Estimates, from a fitted model

Table. ML-estimated highest phonon frequency [cm-1].
RbV3CoHg3O11: 968
NaNd5O14W2: 837
Nd0.9Ce5.1Zn4Pd13: 213
Na2NiAs: 310
Ba2MnW0.2Mo0.8O6: 804
NbNa3Te4: 256
Sm2BCoO6: 1054
TaPdP2: 435
Ca2MgMoO6: 803
Sr1.91Ca0.09TiO4: 649
La(KO)3: 442
ScBiN: 597
Ti2As3: 317
Cs2NaMn(CTe)6: 1308
KCrAs2O7: 959
CuBi(NbSe3)2: 276